formula	space group	system	theory	remark	result
In8Sc24O47Te	P1	-	ML-HSE06	-	ΔEf -3.1 eV per atom
NiPd2Sn6	P-3m1	-	ML-r²SCAN	-	ΔEf -0.3 eV per atom
Rb7SbO6	R3	-	ML-r2SCANh	-	total (electronic + ionic) dielectric constant 9
Cu	-	dilute Sr impurity	ML-r²SCAN	-	E_sol relative to the pure solute element 3.0 eV
BaBeO2	I-42d	-	ML-r²SCAN	-	effective mass of holes 2.1 m0
Ge/Si0.53125Ge0.46875 on GaAs(001)	-	-	ML-HSE06 + spin-orbit coupling	this method failed a lab check	VBO (Ge relative to Si0.53125Ge0.46875) 0.4 eV
CaBe2As2	I4/mcm	vacant As site, in the growth environment that most promotes this defect	ML-r2SCAN with HSE06 band edges	further charges may be stable	E_form (EF at midgap) 2.0 eV
amorphous Al18.2Si18.2O63.6	-	-	ML-r²SCAN	a learned potential made the glass	predicted gap with tail states 4.6 eV
PdRu2O5	Pmn21	(010) surface	ML-r²SCAN	-	electron work function 5.8 eV
GaAs1−xPx (x = 0.125)/In0.375Al0.625As0.25P0.75 heterostructure, (001) orientation, at the in-plane lattice constant of AlP0.6875Sb0.3125	-	-	ML-HSE06 + spin-orbit coupling	this method failed a lab check	VBO (GaAs0.875P0.125 relative to In0.375Al0.625As0.25P0.75) 0.6 eV
Ni3GaH(110) surface	Pm-3m	-	ML-r²SCAN	-	surface energy γ 2.0 J/m2
YSrSi3	I4mm	-	ML-r²SCAN	-	ħω_p 4.1 eV